All values below are estimates from a machine-learned model of what the named method would give, not calculations or measurements. Some random noise has been added.

This section concerns F at an interstitial site at the interface that Ge(110) forms with MoSi2 (MoSi2 type) (remark: an idealized interface), whose segregation energy (energy change on moving the dopant from inside the semiconductor to its most stable interface site) in ML-r2SCAN is about -1.6 eV.
The interfacial segregation energy (energy at the preferred interface site, taking the semiconductor interior as zero) that ML-r2SCAN assigns to one Ni atom in an interstitial position placed at the amorphous Zr0.7La0.3O1.85-on-Si(001) interface (remark: an idealized interface; a learned potential made the glass) is about 0.4 eV.
Property: bulk-to-interface transfer energy (dopant energy at the best interface site minus that in the semiconductor); system: interstitial Al at an interface site in the Hf (hcp)/Ge(110) stack (remark: an idealized interface); ML-r2SCAN value: -2.9 eV.
The ML-r2SCAN segregation energy per dopant atom for Al on a host lattice site at the interface that Si(110) forms with ScNi2Ga (relaxed from COD 1523490) (remark: an idealized interface) is -1.5 eV.
Property: interface segregation energy (lowest-energy interface site minus semiconductor bulk site); system: the P-on-Ge substitution placed at the Ni2Si-on-Ge(110) interface (remark: an idealized interface); ML-r2SCAN value: about -1.7 eV.
We report the ML-r2SCAN energy of segregation (dopant at the optimal interface site minus dopant in the semiconductor) for Ni at an interstitial site at the amorphous Al0.9Mg0.1O1.45/SiGe(001) interface (remark: an idealized interface; a learned potential made the glass) as 0.3 eV.
The short answer is that the ML-r2SCAN segregation energy (best interface site versus semiconductor bulk, negative values favour pile-up) for the V3Ge/Si(001) interface with the Ga_Si substitutional defect (remark: an idealized interface) is about -1.0 eV.
Method: ML-r2SCAN; property: segregation energy (final minus initial energy as the dopant leaves the semiconductor interior for the best interface site); structure: interstitial Zr sitting between the Os film and the Si(110) surface (remark: an idealized interface); value: -2.02 eV.
For a single Se atom replacing Si at the Cr3Si/Si(110) interface (remark: an idealized interface), the segregation energy (dopant energy at the best interface site minus that inside the semiconductor) expected from ML-r2SCAN is about -2.00 eV.
Modelling interstitial N where Fe meets Ge(110) (remark: an idealized interface) with ML-r2SCAN, one finds that the solute segregation energy (energy with the dopant at its preferred interface site less that with it in the semiconductor) is -2.7 eV.
The ML-r2SCAN dopant segregation energy for Hf (hcp) on SiGe(001) with Ga on the Si sublattice at the interface (remark: an idealized interface) is -0.9 eV.
With the ML-r2SCAN functional, the segregation energy (final minus initial energy as the dopant leaves the semiconductor interior for the best interface site) for substitutional S on the Si site at the boundary between Si(001) and a film of Cr3Ga (remark: an idealized interface) works out to -2.1 eV.
In the ML-r2SCAN description of the Be-on-Si substitution placed at the V3Ge (relaxed from COD 1538974)-on-Si(110) interface (remark: an idealized interface), the minimum segregation energy (interface minus semiconductor interior, at the most favourable site) is -1.8 eV.
We consider an extra Mn atom between lattice sites at the interface that Si(001) forms with Ti2Ga3 (relaxed from COD 1522704) (remark: an idealized interface), for which the ML-r2SCAN best-site segregation energy is about -2.65 eV.
